Rough figures, taken from calculations and perturbed at random

rutile germanium oxide [P4_2/mnm, tetragonal], H at an interstitial site next to a Ge-site vacancy by approximate HSE06 (remark: the host may rearrange around v_Ge–H_i(+1); the host may rearrange around v_Ge–H_i(0); v_Ge–H_i can rearrange into a lower defect) => transition level above valence band (+1/0) 1.22 eV
rutile titania, Nb substituting for Ti next to Al substituting for Ti by approximate HSE06 (remark: sensitive to the host's soft mode) => transition level above valence band (0/-1) 3.01 eV
zinc-blende gallium(III) phosphide, Zn substituting for Ga next to O substituting for P by approximate HSE06 => transition level above valence band (0/-2) 1.73 eV
wurtzite AlN [P63mc], vacancy of Al next to interstitial H by approximate HSE06 => transition level above valence band (0/-1) 1.89 eV